Values estimated by a neural network (not calculations):

With ML-HSE06, we obtain for Cd11Al4HfTe16 (I-42m) an estimated bandgap energy of 0.46 eV.
With ML-HSE06, we obtain for Gd$_2$CCl$_2$ (P$\bar{3}$m1, #164) an estimated bandgap energy of 1.34 eV.
Calculations on Ba$_8$As$_5$Cl (P$\bar{6}$m2, #187) with ML-HSE06 yield an estimated bandgap energy of 1.35 eV.
Calculations on CaBiO2I (P21/m) with ML-HSE06 yield an estimated bandgap energy of 3.95 eV.
Calculations on Mn$_3$Ni$_2$O$_8$ (P6$_3$mc, #186) with ML-HSE06 yield an estimated bandgap energy of 2.69 eV.
With ML-GW (G0W0 from r²SCAN), we obtain for RhY$_{11}$F$_{36}$ (P1, #1) an estimated bandgap energy of 5.81 eV.
With ML-HSE06, we obtain for KMnZrSe3 (Cmcm) an estimated bandgap energy of 0.00 eV.
Calculations on Ga32O47Se (C2) with ML-GW (G0W0 from r²SCAN) yield an estimated bandgap energy of 3.65 eV.
With ML-HSE06, we obtain for KCdBr3 (Pnma) an estimated bandgap energy of 4.09 eV.
With ML-HSE06, we obtain for NpRh$_2$Rb$_2$S$_6$ (C2/m, #12) an estimated bandgap energy of 2.17 eV.
With ML-HSE06+D3, we obtain for InAgSiSe$_4$ (I$\bar{4}$, #82) an estimated bandgap energy of 2.35 eV.
Calculations on FeMnYb$_2$O$_6$ (P2$_1$/c, #14) with ML-HSE06 yield an estimated bandgap energy of 1.18 eV.
With ML-GW (G0W0 from r²SCAN), we obtain for Li4MnSn3As2O14 (R-3) an estimated bandgap energy of 3.29 eV.
With ML-HSE06, we obtain for Sc3Zn3SbTi2O14 (P321) an estimated bandgap energy of 4.54 eV.
With ML-HSE06, we obtain for ULi$_3$N$_3$ (Pm$\bar{3}$m, #221) an estimated bandgap energy of 1.75 eV.
Calculations on Pt$_2$Sn$_3$Fe$_2$ (Cmmm, #65) with ML-HSE06 yield an estimated bandgap energy of 0.00 eV.
Calculations on ThAg$_2$Cl$_6$ (P4$_2$/mnm, #136) with ML-HSE06 yield an estimated bandgap energy of 4.60 eV.
With ML-HSE06, we obtain for CsU2(PO4)3 (P21/c) an estimated bandgap energy of 3.19 eV.
Calculations on C12H8Cl2CoN4S2 (P-1) with ML-HSE06 yield an estimated bandgap energy of 3.01 eV.
With ML-HSE06, we obtain for ZrTmSbO$_6$ (P312, #149) (remark: 4f levels left out) an estimated bandgap energy of 5.17 eV.
With ML-HSE06, we obtain for K2HgAuCl6 (C2/m) an estimated bandgap energy of 1.72 eV.
With ML-HSE06, we obtain for Ni2Cr2Se5 (C2/c) an estimated bandgap energy of 0.00 eV.
Calculations on Cs$_2$SiTe$_4$ (Pnma, #62) with ML-HSE06 yield an estimated bandgap energy of 1.54 eV.
With ML-HSE06 with spin-orbit coupling, we obtain for PbBaSIF (P4/nmm, #129) an estimated bandgap energy of 1.78 eV.
With ML-HSE06, we obtain for H17C20N3O7 (Pnn2) an estimated bandgap energy of 2.85 eV.
With ML-HSE06, we obtain for Au$_2$PbCo$_3$K$_2$O$_{12}$ (P4bm, #100) an estimated bandgap energy of 1.31 eV.
With ML-HSE06, we obtain for B10H8Cl2Cu2N2 (P21/c) an estimated bandgap energy of 3.47 eV.
With ML-HSE06, we obtain for Mo$_2$InBi$_3$O$_{12}$ (Pccm, #49) an estimated bandgap energy of 3.22 eV.
With ML-HSE06, we obtain for BeSnP2 (P-3m1) an estimated bandgap energy of 0.04 eV.
With ML-HSE06, we obtain for LaV$_2$TeRhO$_{11}$ (P312, #149) an estimated bandgap energy of 3.36 eV.
Calculations on TiLi$_2$Cl$_6$ (R$\bar{3}$, #148) with ML-HSE06+D3 yield an estimated bandgap energy of 3.49 eV.
With ML-HSE06, we obtain for Ga$_8$Ca$_3$Li$_8$Sr$_6$P$_{14}$ (Immm, #71) an estimated bandgap energy of 0.65 eV.